Machine-learning estimates, not calculations

estimated HSE06 predicts that a N_O-Fe_Al pair in corundum (aluminum(III) oxide) (remark: shallow levels aren't counted) has a transition level ε(−1/−2) measured from the VBM of 5.24 eV.
ML-predicted HSE06 predicts that Ge on Zr's site next to interstitial O in HfZrO4 [Pc] (an ordered alloy) (remark: shallow levels aren't counted) has a transition level ε(+2/0) measured from the VBM of 1.03 eV.
estimated HSE06 predicts that a N_O-Al_Si pair in α-quartz silicon(IV) oxide [No. 154] (remark: shallow levels aren't counted) has a transition level ε(+2/+1) measured from the VBM of 0.9 eV.
surrogate HSE06 predicts that Te on Ge's site next to interstitial Fe in diamond-cubic Ge [Fd-3m] (remark: shallow levels aren't counted) has a transition level ε(+2/+1) measured from the VBM of 0.64 eV.